Throughout this document, values are a machine-learned model's estimates of what the named functional would produce, not calculations or measurements. Some random noise has been added.

We report the estimated r²SCAN segregation energy (negative when the best interface site is more stable than a site inside the semiconductor) for a single Al interstitial at the boundary between Ge(110) and a film of Re (remark: an idealized interface) as -3.1 eV.
Question: For the Co(0001)/N-ended MoN(11-20) junction incorporating 9.9e14 O atoms per square centimetre (remark: this method has passed no lab check, and failed one on pairs that react), what is the relaxed work of separation (impurity left on the energetically preferred surface) in estimated r2SCAN+rVV10? Answer: 0.7 J/m².
When the Zn_Ga-Cu_i associate in beta-gallia is treated with estimated HSE, the association energy (> 0 is attractive) for neutral defects is 3.9 eV.
With estimated HSE, the pairing energy (isolated neutral defects minus neutral pair, positive if bound) for a complex of Bi substituting for S and an adsorbed Ta atom at nearest-neighbour separation in WS2 monolayer is 1.1 eV.
In this work, the interfacial work of separation (both surfaces relaxed, impurity retained by the one that binds it more strongly) for the Bi(0001)/Al-ended V2AlC(0001) interface after the addition of 1.0e15 atoms/cm² of B (remark: this method has passed no lab check, and failed one on pairs that react) at the estimated r2SCAN+rVV10 level is 0.7 J/m².
For the ruthenium-bismuth pair (Ru(Si)–Bi(C)) in zinc-blende silicon carbide, the binding energy (positive if they attract) (between neutral defects) expected from estimated HSE is about 2.85 eV.
The estimated HSE pair binding energy for neutral defects (isolated defects minus complex) for a pair made of an oxygen-on-silicon substitution and a strontium-on-germanium substitution in zinc-blende Si₀.₅Ge₀.₅ (F4̄3m, ordered alloy phase) is 3.82 eV.
In the case of a Zn–N defect pair (Zn_In–N_O) in cubic In₂O₃, the binding energy (positive if they attract) (between neutral defects) from estimated HSE is 0.47 eV.
The entry for the Fe3Si/Si(111) heterointerface hosting the Ta_i defect (remark: an idealized interface) records the estimated r²SCAN bulk-to-interface transfer energy (dopant energy at the best interface site minus that in the semiconductor) as about -4.81 eV.
For a system consisting of a-La0.8Si0.2O1.6 on Si(100) with the W interstitial at the interface (remark: an idealized interface; a learned potential made the glass), the estimated r²SCAN segregation energy (energy change on moving the dopant from inside the semiconductor to its most stable interface site) is -0.41 eV.
Note on substitutional Sb on the Si site at the Pt/Si(111) interface (remark: an idealized interface): interface segregation energy with estimated r²SCAN is -0.5 eV.
